Estimates, from a fitted model

Columns: ML-estimated Poisson ratio; ML-estimated shear modulus [GPa]; ML-estimated modulus of elasticity [GPa]; ML-estimated atomic volume [Å³]; ML-estimated total thermal conductivity [W/m·K]
Zr0.84Sc0.16O1.9259, 0.30 88 230 11.6 2.5
Pr₁.₂Yb₁.₈GdCl₀.₉₂₄O₀.₁₄, 0.25 20.6 50 31 0.9
Nd2Ti2S7, 0.28 37.2 90 20 0.8
Si₂Zr₃Ge, 0.23 92 230 17.8 24
Ta0.96Nb0.04, 0.35 68 180 18.0 53
Zr₄NbC₅, 0.19 182 440 12.7 30
Rh(FeB)₂, 0.30 99 260 9.6 16
AsPF, 0.26 11.7 29 20 3.9
Rb4HgAs2, 0.30 6.8 17 42 0.9
W₀.₁F₀.₉, 0.26 7.5 18 14.4 1.5
CoCl3, 0.25 13.6 35 21 1.9
BRh, 0.33 111 290 9.9 40
Zr₀.₉₃₁₂Hf₀.₀₃₈₈Se₂, 0.22 23.5 57 25 5.3
P6₃/mmc Ti₂InC₀.₄N₀.₆, 0.23 94 230 14.4 22
Im3̄m Eu₀.₉₆Ca₀.₀₄, 0.21 8.2 19 47 1.4
Zr4HC4N, 0.23 135 330 11.5 22
Y₂Zn, 0.28 26.7 69 26 10
LuZrIr, 0.37 33.6 90 21 11
MgNi₂TiBi₂, 0.27 45.5 120 19.0 3.2
Ba₂EuAsO₆, 0.28 54 140 15.0 3.4
Ti2MgO, 0.25 72 180 13.7 19
Ba₃GdTa₃O₁₂, 0.27 68 170 14.5 1.3
Dy₃Zn₂B₂N₃, 0.24 89 220 13.4 16
Nd₃.₀₅Dy₁.₉₅Ge₄, 0.25 42.5 110 25 4.1
AgSe₂, 0.36 15.7 43 23 5.9
NbBr3, 0.26 13.0 34 26 1.6
Cr3Cu2O11, 0.29 21.9 56 13.1 2.7
Be₂(NaO₃)(OH)·H₂O, 0.26 25.0 63 9.0 2.5
LaHo₂TaBeO₈, 0.28 75 190 12.6 1.4
La₂Ni₉Ge, 0.31 57 160 14.5 14
Ba₃Gd₄O₉, 0.30 49.9 130 17.4 1.5
Ca₂Ta₃C₃N₂, 0.22 130 320 12.9 16